Estimated by a model fitted to DFT

Lu on Hf's site next to interstitial F in HfO2 in Pca21 was studied in surrogate HSE, where its binding energy (positive if they attract) (Lu_Hf(-1) + F_i(-1) → Lu_Hf–F_i(-2)) equals 0.17 eV.